Read every value below as a machine-learned estimate of what the stated method would give, not as a calculation or measurement. Some random noise has been added.

The predicted pair stabilization energy (energy saved by combining two neutral defects into a neutral complex) for one Re atom in place of a host Ge atom directly beside an extra W atom between lattice sites in Ge (Fd-3m), using ML-predicted HSE06, is about 2.15 eV.
Estimated binding energy (neutral pair relative to its separate neutral parts, positive if bound) for a complex of H occupying one N site and a single Co interstitial at nearest-neighbour separation in BN (P63/mmc) (ML-predicted HSE06): 5.52 eV.
ML-predicted HSE06 | an interstitial Cr atom adjacent to the W-on-Si substitution in SiGe | neutral-state binding energy | 2.3 eV
Our ML-predicted r2SCAN estimate of the interfacial dopant segregation energy for an interface between WNi4 and Si(110) containing P on a host lattice site (remark: an idealized interface) is about -1.0 eV.
Note on La on the Ge sublattice and a vacancy left by a missing Si atom in adjacent positions in the SiGe, ordered as zinc blende (the real alloy is random) lattice: neutral complex binding energy with ML-predicted HSE06 is 3.5 eV.
The ML-predicted r2SCAN functional places the dopant segregation energy for the vanadium interstitial where Er3Si5 (AlB2 type with ordered vacancies) meets Ge(110) (remark: an idealized interface) at about -2.9 eV.
Within ML-predicted r2SCAN, the best-site segregation energy (interface minus semiconductor interior) for substitutional Sb at the buried interface of ErSi-covered Si(110) (remark: an idealized interface) comes to -1.0 eV.
Property: binding energy of the added interstitial; system: a vacancy whose nearest neighbours include two Te in germanium with interstitial S attached (remark: all defects neutral); ML-predicted HSE06 value: 2.2 eV.
